{"formula": "AlAs0.25P0.4375Sb0.3125/Ge on GaAs(110)", "xc": "ML-HSE06 + spin-orbit coupling", "remark": "this method failed a lab check", "conduction band lineup (second layer measured from the first layer) [eV]": 0.21}
{"formula": "InAs/CdSe1−xTex (x = 0.3125) interface on GaSb(110)", "xc": "ML-HSE06 + spin-orbit coupling", "remark": "this method failed a lab check", "conduction band lineup (second layer measured from the first layer) [eV]": 0.52}